{"compound": "amorphous SiO2/HfO2 with an oxide layer of 75% Sc and 25% Nb", "method": "ML-r2SCAN", "remark": "a learned potential made the glass; this method failed a lab check; the HfO2 is largely crystalline", "Vt shift [V]": -0.095}
{"compound": "stack with a mixed oxide of titanium (75%) and carbon (25%) between amorphous SiO2 and amorphous HfO2", "method": "ML-r2SCAN", "remark": "a learned potential made the glass; this method failed a lab check; the HfO2 is largely crystalline", "Vt shift [V]": -0.165}
{"compound": "stack with a mixed oxide of barium (50%) and gallium (50%) between amorphous SiO2 and amorphous HfO2", "method": "ML-r2SCAN", "remark": "a learned potential made the glass; this method failed a lab check; the HfO2 is largely crystalline", "Vt shift [V]": -0.747}
{"compound": "amorphous SiO2/HfO2 with an oxide layer of 75% Pr and 25% Nb", "method": "ML-r2SCAN", "remark": "a learned potential made the glass; this method failed a lab check; the HfO2 is largely crystalline", "Vt shift [V]": -0.463}
{"compound": "stack with a mixed oxide of tin (50%) and titanium (50%) between amorphous SiO2 and amorphous HfO2 at a coverage of 10.9×10¹⁴ cations/cm²", "method": "ML-r2SCAN", "remark": "a learned potential made the glass; this method failed a lab check; the HfO2 is largely crystalline", "Vt shift [V]": -0.115}
{"compound": "stack with a mixed oxide of rubidium (75%) and protactinium (25%) between amorphous SiO2 and amorphous HfO2", "method": "ML-r2SCAN", "remark": "a learned potential made the glass; this method failed a lab check; the HfO2 is largely crystalline", "Vt shift [V]": -1.516}
{"compound": "amorphous SiO2–HfO2 dielectric stack whose rubidium oxide interlayer contains 10.9×10¹⁴ cations per square centimetre", "method": "ML-r2SCAN", "remark": "a learned potential made the glass; this method failed a lab check; the HfO2 is largely crystalline", "Vt shift [V]": -2.192}
{"compound": "stack with a mixed oxide of phosphorus (50%) and strontium (50%) between amorphous SiO2 and amorphous HfO2", "method": "ML-r2SCAN", "remark": "a learned potential made the glass; this method failed a lab check; the HfO2 is largely crystalline", "Vt shift [V]": -0.692}
{"compound": "amorphous SiO2/HfO2 with an oxide layer of Tb, at 10.9×10¹⁴ cations/cm²", "method": "ML-r2SCAN", "remark": "a learned potential made the glass; this method failed a lab check; the HfO2 is largely crystalline", "Vt shift [V]": -0.410}
{"compound": "amorphous SiO2/HfO2 with an oxide layer of Bi, at 3.6×10¹⁴ cations/cm²", "method": "ML-r2SCAN", "remark": "a learned potential made the glass; this method failed a lab check; the HfO2 is largely crystalline", "Vt shift [V]": -0.719}
{"compound": "amorphous SiO2–HfO2 dielectric stack whose tungsten oxide interlayer contains 3.6×10¹⁴ cations per square centimetre", "method": "ML-r2SCAN", "remark": "a learned potential made the glass; this method failed a lab check; the HfO2 is largely crystalline", "Vt shift [V]": -0.222}
{"compound": "amorphous SiO2/HfO2 with an oxide layer of 75% Ba and 25% Be", "method": "ML-r2SCAN", "remark": "a learned potential made the glass; this method failed a lab check; the HfO2 is largely crystalline", "Vt shift [V]": -1.161}